Estimates, from a fitted model

Table. ML-estimated thermal conductivity [W/m·K].
Pb<sub>2</sub>RbC<sub>3</sub>Cl<sub>14</sub>: 0.56
Sb7Re3: 5.6
BiKTe<sub>2</sub>: 0.78
SnBaAg<sub>2</sub>Te<sub>4</sub>: 0.48
BiAsSe3 [Pnma]: 0.60
NaTbMo<sub>2</sub>O<sub>8</sub>: 2.7
Ag1.6K0.4Te: 0.26
As6 In1 Sr3 Tb3: 1.3